Estimates for ideal, clean interfaces

tetragonal Hf2Ge(101) on top of P-AuBr(001) / ML-r2SCAN+rVV10 (remark: this method failed a lab check: work of separation) / interfacial work of separation 1.31 J m⁻²
Cmcm ZrSi2(010) on I4/mcm Co2B(211) / ML-r2SCAN+rVV10 / interfacial work of separation 4.53 J m⁻²
Fm-3m ThGe(100) on Fd-3m C(111) / ML-r2SCAN+rVV10 (remark: this method failed a lab check: work of separation) / interfacial work of separation 3.88 J m⁻²
cubic SrMg(111) on top of hexagonal AgCoO2(0001) / ML-r2SCAN+rVV10 (remark: this method failed a lab check: work of separation) / interfacial work of separation 3.9 J m⁻²
tetragonal In2S3(001) on top of orthorhombic MoO3(100) / ML-r2SCAN+rVV10 / interfacial work of separation 0.35 J m⁻²
interface between Os(0001) and N-ended tungsten carbide-type TaN(10−12) / ML-r2SCAN+rVV10 (remark: this method has passed no lab check, and failed one on pairs that react) / interfacial work of separation 3.13 J m⁻²
corundum-type Mg4Nb2O9(0001) on top of orthorhombic SnS(100) / ML-r2SCAN+rVV10 / interfacial work of separation 0.55 J m⁻²
rhombohedral Ti8C5(01-12) on top of cubic Ir3Ge7(100) / ML-r2SCAN+rVV10 / interfacial work of separation 2.91 J m⁻²
cubic Laves phase LuIr2(110) on top of B2 PrHg(110) / ML-r2SCAN+rVV10 / interfacial work of separation 3.45 J m⁻²
α-GaF3(0001) on top of rhombohedral NaBiO3(0001) / ML-r2SCAN+rVV10 / interfacial work of separation 0.44 J m⁻²
I4/mmm In(101) on F-43m BeS(111)A / ML-r2SCAN+rVV10 (remark: this method failed a lab check: work of separation) / interfacial work of separation 0.66 J m⁻²
interface between Cd(0001) and NbSi2(11−21) / ML-r2SCAN+rVV10 (remark: this method has passed no lab check, and failed one on pairs that react) / interfacial work of separation 1.77 J m⁻²
interface between Ni(111) and Si-ended CoSi(111) / ML-r2SCAN+rVV10 (remark: this method has passed no lab check, and failed one on pairs that react) / interfacial work of separation 4.24 J m⁻²
face-centered cubic Pt(111) on top of orthorhombic CoB(001) / ML-r2SCAN+rVV10 / interfacial work of separation 4.47 J m⁻²
orthorhombic NaAlF4(010) on top of tetragonal MgF2(110) / ML-r2SCAN+rVV10 / interfacial work of separation 0.34 J m⁻²
hexagonal YCu5(0001) on top of trigonal BaMg2Bi2(0001) / ML-r2SCAN+rVV10 (remark: this method failed a lab check: work of separation) / interfacial work of separation 2.02 J m⁻²